ML-r2SCAN+rVV10 with HSE06 band edges gives Si(110) contacted by Cr2AlC(0001) (remark: this method failed a lab check) a Φ_Bn of 0.5 eV.

ML-DFT-r2SCAN predicts that a Ti3Mo gate on a-SiO2 (remark: a learned potential made the glass; this method failed a lab check) has an effective work function of the metal on the dielectric of 3.8 eV.

ML-r2SCAN+U+rVV10 gives Mg5CrO12 (Pc) a bulk modulus B of 116 GPa.

ML-DFT-r2SCAN predicts that a neutral Nb vacancy in NbNi5Pt6 (Cmmm) (Nb-rich) has a formation energy of 3.5 eV.

ML-r2SCAN with hybrid band edges gives a 4H-SiC channel with an a-B0.6Al0.4O0.91N0.39 dielectric (remark: a learned potential made the glass; this method failed a lab check) a CBO (B0.6Al0.4O0.91N0.39 − 4H-SiC) of 2.1 eV.

ML-DFT-r2SCAN predicts that PrCu5Ge3 (Pnma) has a formation enthalpy of -0.3 eV atom⁻¹.

ML-r2SCAN with HSE06 band edges predicts that a LaCu2/6H-SiC(0001) stack (remark: this method failed a lab check) has a Φ_Bn of 1.0 eV.

ML-DFT-r2SCAN predicts that amorphous silicon magnesium yttrium oxynitride (Si0.51Mg0.25Y0.24O1.126N0.336) (remark: a learned potential made the glass) has a per-atom formation energy of -2.7 eV atom⁻¹.

ML-DFT-r2SCAN predicts that Sm2GeS5 (Pbam) (remark: without LO-TO splitting) has a highest phonon wavenumber at q = 0 (without LO–TO splitting) of 358 1/cm.

ML-r2SCAN with HSE06 band edges gives a missing O atom in Ge(SeO3)2 (P21/c) (in the growth that favours it most) (remark: further charges may be stable) an E_form (E_F at midgap) of 2.0 eV.

ML-DFT-HSE06 predicts that HfCrInF9 (Cmmm) has an estimated energy gap of 3.2 eV.

ML-DFT-r2SCAN predicts that the (010) facet of BiInO3 (Pnma) has a surface energy of 0.9 J m⁻².